Cr3 Ga1 Mn2 O8 in R-3m was studied in ML-r²SCAN, where its estimated least direct gap slope with log volume equals -0.4 eV.
Within ML-r²SCAN, CaKF4 in I4/mcm is found to have an estimated least direct gap slope with log volume of 0.0 eV.
BaMg2Be2SnHgTe8 in I222 was studied in ML-r2SCAN+rVV10, where its estimated least direct gap slope with log volume equals 1.5 eV.
Ga1 Li1 O8 Rh4 in F-43m was studied in ML-r²SCAN, where its estimated least direct gap slope with log volume equals -1.6 eV.
Within ML-r²SCAN, LaCu2ScO2Te2 in P4mm is found to have an estimated least direct gap slope with log volume of -2.5 eV.
CdIn2SnSb4 in I-42m was studied in ML-r2SCAN+rVV10, where its estimated least direct gap slope with log volume equals -5.3 eV.
Within ML-r²SCAN, Ca3 O6 Te1 in Ia-3 is found to have an estimated least direct gap slope with log volume of -5.9 eV.
Within ML-r²SCAN, Al2 Bi1 Mg3 O17 Ti1 V3 in I4/mmm is found to have an estimated least direct gap slope with log volume of -0.2 eV.
Within ML-r2SCAN+rVV10, C₄H₇AgN₂O₃ in C222₁ is found to have an estimated least direct gap slope with log volume of 1.4 eV.
Within ML-r²SCAN, Mg3 O26 Si4 Ta6 in P-62m is found to have an estimated least direct gap slope with log volume of -4.7 eV.
Within ML-r2SCAN+rVV10, Cu2C4B2H4SI2 in P-1 is found to have an estimated least direct gap slope with log volume of 0.3 eV.
As1 P1 Si1 in P3m1 was studied in ML-r2SCAN+rVV10, where its estimated least direct gap slope with log volume equals 2.0 eV.
Ba3CrNi3O10 in Pbcn was studied in ML-r2SCAN+U, where its estimated least direct gap slope with log volume equals 0.7 eV.
SrYAgTeS2 in Cmcm was studied in ML-r²SCAN, where its estimated least direct gap slope with log volume equals -1.2 eV.
Ba2Sr2HfZrS8 in P21 was studied in ML-r²SCAN, where its estimated least direct gap slope with log volume equals 2.1 eV.
Within ML-r2SCAN+rVV10, CsSmZn4Hg2S8 in P-1 (remark: 4f levels left out) is found to have an estimated least direct gap slope with log volume of -1.6 eV.
Within ML-r2SCAN+rVV10, As1 In2 S4 Se1 Sn1 in P2₁ is found to have an estimated least direct gap slope with log volume of 2.1 eV.
B4 In3 Lu1 O12 in P3₁21 was studied in ML-r2SCAN+U, where its estimated least direct gap slope with log volume equals -8.0 eV.
Within ML-r²SCAN, Ca1 O8 P2 Zn2 in R-3 is found to have an estimated least direct gap slope with log volume of -4.6 eV.
Within ML-r2SCAN+rVV10, C₂H₁₀As₂N₂O₄ in C2/c is found to have an estimated least direct gap slope with log volume of 0.3 eV.
As2 Ba1 Mg2 in P-3m1 was studied in ML-r2SCAN+rVV10, where its estimated least direct gap slope with log volume equals -0.1 eV.
As4 Ba1 H12 Sb8 in P31c was studied in ML-r²SCAN, where its estimated least direct gap slope with log volume equals 1.6 eV.
Mg2 N1 Nb1 O3 in Immm was studied in ML-r²SCAN, where its estimated least direct gap slope with log volume equals 0.2 eV.